Estimated by a model fitted to DFT

Q: What does ML-estimated HSE06 give for a vacancy of Zr next to interstitial N in monoclinic ZrO2 (P21/c)?
A: The binding energy (positive if they attract) (v_Zr(-2) + N_i(+1) → v_Zr–N_i(-1)) is 4.39 eV.

Task: estimate the estimated HSE06 result for a pair made of N at an interstitial site and B on the C site in 4H-carborundum (P63mc, #186).
Answer: binding energy (positive if they attract) (B_C(-1) + N_i(-1) → B_C–N_i(-2)) -0.34 eV

Q: What does ML-predicted HSE06 give for a pair made of Sc on the In site and C on the In site in c-diindium trioxide?
A: The binding energy (positive if they attract) (between neutral defects) is 0.36 eV.

Task: estimate the estimated HSE06 result for a pair made of a native O interstitial and La on the Hf site in monoclinic hafnium(IV) oxide (P21/c, #14).
Answer: binding energy (positive if they attract) (Fermi level at the host's own trapped hole's level) 0.62 eV

Task: estimate the ML-estimated HSE06 result for a pair made of O at an interstitial site and Mo on the Zn site in zinc-blende ZnS.
Answer: binding energy (positive if they attract) (Mo_Zn(+1) + O_i(-2) → Mo_Zn–O_i(-1)) 1.38 eV

Q: What does ML-estimated HSE06 give for Hf on Mg's site next to interstitial C in MgO (Fm-3m)?
A: The binding energy (positive if they attract) (between neutral defects) is 3.97 eV.

Task: estimate the ML-predicted HSE06 result for Te on O's site next to interstitial Li in wurtzite ZnO (P63mc).
Answer: binding energy (positive if they attract) (Te_O(+1) + Li_i(+1) → Te_O–Li_i(+2)) -0.04 eV

Q: What does estimated HSE06 give for P on Ga's site next to interstitial Co in β-Ga2O3 (C2/m)?
A: The binding energy (positive if they attract) (Fermi level at mid-gap) is -1.14 eV.

Task: estimate the ML-estimated HSE06 result for Sb on Ge's site next to interstitial H in zinc-blende SiGe (F-43m) (an ordered alloy).
Answer: binding energy (positive if they attract) (between neutral defects) 1.53 eV

Task: estimate the ML-predicted HSE06 result for interstitial Co next to interstitial Na in diamond cubic Si (Fd-3m).
Answer: binding energy (positive if they attract) (Fermi level at the conduction band's bottom) 0.23 eV

Task: estimate the surrogate HSE06 result for a pair made of K at an interstitial site and C at an interstitial site in aluminium nitride.
Answer: binding energy (positive if they attract) (between neutral defects) 3.3 eV

Task: estimate the ML-estimated HSE06 result for Mn on Zr's site next to Se on O's site in HfZrO4 (Pc) (an ordered alloy).
Answer: binding energy (positive if they attract) (Mn_Zr(-2) + Se_O(0) → Mn_Zr–Se_O(-2)) 0.8 eV